## Gd$_2$Si$_2$O$_7$ (space group #14)
ML-DFT (r2SCAN) results
CBM effective mass: 20 m₀

## CuIrO$_2$ (space group #194)
ML-DFT (r2SCAN) results
CBM effective mass: 0.6 m₀